| Crystal | Space group | Functional | Reflectance at the dip [%] |
|---|---|---|---|
| CuRhCoMo | Imm2 | ML-r²SCAN | 61 |
| Rh4Sn8Y10Ba3O12 | P4_2/mnm | ML-r²SCAN | 29 |
| Rh4Ge3P | Pm | ML-r²SCAN | 46 |
| InPt4Ca2Ge3 | P-4m2 | ML-r²SCAN | 42 |
| Bi8Ni3Ho4 | P-4m2 | ML-r2SCAN+rVV10 | 44 |
| Li2CaSi2 | I4/mmm | ML-r²SCAN | 34 |
| In3Au2PtSc2Y | Amm2 | ML-r²SCAN | 45 |
| Mn7Ag2Sr3 | R-3m | ML-r²SCAN | 43 |
| InZnSnZr | F-43m | ML-r²SCAN | 51 |
| TiRhNiZr | F-43m | ML-r²SCAN | 38 |
| Zn15Au2Sc2 | R-3m | ML-r²SCAN | 52 |
| LaPt4Au | F-43m | ML-r²SCAN | 48 |
| Y3CuZn5 | P-62m | ML-r²SCAN | 51 |
| ScZrGe2 | R-3m | ML-r²SCAN | 41 |
| Rh2YSb | Cmcm | ML-r²SCAN | 43 |
| BaSc2Bi2 | I4/mmm | ML-r²SCAN | 34 |